Surrogate-model predictions

According to surrogate r²SCAN+rVV10, R-3m Sb(0001) on Pnma LaInO3(110) (remark: this method failed a lab check: work of separation) has a work per unit area to separate the interface into two free surfaces of 0.43 J/m².

According to surrogate r²SCAN+rVV10, Pm-3m PrCd(100) on Aem2 Bi2TeO5(100) (remark: this method failed a lab check: work of separation) has a work per unit area to separate the interface into two free surfaces of 3.56 J/m².

At the surrogate r²SCAN+rVV10 level, P6₃/mmc cadmium(101̄1) deposited on P6₃/mmc tungsten diboride (0001) shows a work per unit area to separate the interface into two free surfaces of 3.03 J/m².

According to surrogate r²SCAN+rVV10, Pnna tin tungstate (010) deposited on Cmc2₁ Gd₃GaO₆(110) has a work per unit area to separate the interface into two free surfaces of 0.84 J/m².

At the surrogate r²SCAN+rVV10 level, Cmmm Nb₅B₆(010) deposited on P4/nmm praseodymium oxybromide (001) (remark: this method failed a lab check: work of separation) shows a work per unit area to separate the interface into two free surfaces of 0.74 J/m².

According to surrogate r²SCAN+rVV10, magnesium(0001) on a Co2Si-structured dinickel silicide (101) substrate (remark: this method has passed no lab check, and failed one on pairs that react) has a reversible work per unit area to separate the interface into two free surfaces of 2.52 J/m².

According to surrogate r²SCAN+rVV10, zinc(0001) on a rock salt-structured potassium chloride (110) substrate (remark: this method failed a lab check: a work of adhesion's change between two substrates) has a reversible work per unit area to separate the interface into two free surfaces of 0.37 J/m².

According to surrogate r²SCAN+rVV10, Cmcm zirconium disilicide (001) deposited on P4₂/nmc zirconia(001) (remark: this method failed a lab check: work of separation) has a work per unit area to separate the interface into two free surfaces of 1.5 J/m².

At the surrogate r²SCAN+rVV10 level, P6₃/mmc ruthenium(0001) deposited on Pm3̄m praseodymium hexaboride (111) shows a work per unit area to separate the interface into two free surfaces of 3.16 J/m².

According to surrogate r²SCAN+rVV10, Pm3̄m scandium trialuminide (110) deposited on P4₃2₁2 copper(I) sulfide (101) (remark: this method failed a lab check: work of separation) has a work per unit area to separate the interface into two free surfaces of 2.01 J/m².

At the surrogate r²SCAN+rVV10 level, Fm3̄m ThGe(100) deposited on I4̄ zinc gallium telluride (001) (remark: this method failed a lab check: work of separation) shows a work per unit area to separate the interface into two free surfaces of 1.37 J/m².

According to surrogate r²SCAN+rVV10, Pm3̄m SrHg(100) deposited on Pnnm ruthenium diphosphide (101) (remark: this method failed a lab check: work of separation) has a work per unit area to separate the interface into two free surfaces of 2.21 J/m².

According to surrogate r²SCAN+rVV10, I4₁md niobium phosphide (001) deposited on Pm3̄m ScPt₃(100) has a work per unit area to separate the interface into two free surfaces of 4.83 J/m².

According to surrogate r²SCAN+rVV10, R-3 ZnPdF6(0001) on I-42d SiO2(101) has a work per unit area to separate the interface into two free surfaces of 1.34 J/m².

At the surrogate r²SCAN+rVV10 level, P6₃/mmc PtSn(101̄0) deposited on Pm3̄m nickel monoaluminide (110) shows a work per unit area to separate the interface into two free surfaces of 2.29 J/m².

According to surrogate r²SCAN+rVV10, I4/mmm TiGa₃(112) deposited on Fd3̄m LiGa(111) has a work per unit area to separate the interface into two free surfaces of 1.3 J/m².

At the surrogate r²SCAN+rVV10 level, C2/m CuAl(101̄) deposited on I4/mcm Hf₂Ge(101) shows a work per unit area to separate the interface into two free surfaces of 3.17 J/m².

At the surrogate r²SCAN+rVV10 level, P-3m1 Sc2C(0001) on P42/nmc Nb4O5(201) shows a work per unit area to separate the interface into two free surfaces of 3.1 J/m².

According to surrogate r²SCAN+rVV10, P6/mmm tantalum diboride (0001) deposited on Pmmn TaNi₃(010) has a work per unit area to separate the interface into two free surfaces of 5.6 J/m².

At the surrogate r²SCAN+rVV10 level, P4/mmm FeNi(001) deposited on I4̄2d copper indium telluride (001) (remark: this method failed a lab check: work of separation) shows a work per unit area to separate the interface into two free surfaces of 1.7 J/m².

According to surrogate r²SCAN+rVV10, P6₃/mmc scandium monotelluride (101̄0) deposited on I4/mmm lanthanum oxytelluride (101) (remark: this method failed a lab check: work of separation) has a work per unit area to separate the interface into two free surfaces of 0.66 J/m².

According to surrogate r²SCAN+rVV10, C2/m TaSb2(001) on P63/mmc Be(10-10) has a work per unit area to separate the interface into two free surfaces of 2.93 J/m².

At the surrogate r²SCAN+rVV10 level, Fd3̄m HfW₂(100) deposited on Pm3̄m PrMg(100) shows a work per unit area to separate the interface into two free surfaces of 3.54 J/m².

At the surrogate r²SCAN+rVV10 level, Pnma chrome carbide (001) deposited on P4̄2₁m barium tritelluride (001) (remark: this method failed a lab check: work of separation) shows a work per unit area to separate the interface into two free surfaces of 2.06 J/m².

At the surrogate r²SCAN+rVV10 level, P-6m2 ZrTe(10-10) on Cmcm Gd3NbO7(010) (remark: this method failed a lab check: work of separation) shows a work per unit area to separate the interface into two free surfaces of 0.83 J/m².

At the surrogate r²SCAN+rVV10 level, P4/nmm ZrSiSe(001) on R-3m RbTbS2(10-14) (remark: this method failed a lab check: work of separation) shows a work per unit area to separate the interface into two free surfaces of 0.27 J/m².

According to surrogate r²SCAN+rVV10, P6̄m2 niobium nitride (101̄1) deposited on P4̄2₁m barium tritelluride (101) (remark: this method failed a lab check: work of separation) has a work per unit area to separate the interface into two free surfaces of 2.54 J/m².

At the surrogate r²SCAN+rVV10 level, Imma barium metaplumbate (110) deposited on I4̄2d magnesium silicon arsenide (100) shows a work per unit area to separate the interface into two free surfaces of 2.47 J/m².

At the surrogate r²SCAN+rVV10 level, P6₃/mmc ruthenium(0001) deposited on P4/mbm Nb₃B₂(100) shows a work per unit area to separate the interface into two free surfaces of 5.46 J/m².

At the surrogate r²SCAN+rVV10 level, Fm3̄m barium magnesium tungstate (111) deposited on Fd3̄m magnesium orthogermanate (111) shows a work per unit area to separate the interface into two free surfaces of 2.97 J/m².

At the surrogate r²SCAN+rVV10 level, P63/mmc CrSb(10-10) on Fd-3m LaRu2(100) shows a work per unit area to separate the interface into two free surfaces of 2.85 J/m².

According to surrogate r²SCAN+rVV10, P2₁2₁2₁ silver metagermanate (001) deposited on R3̄c gallium borate (101̄4) has a work per unit area to separate the interface into two free surfaces of 1.24 J/m².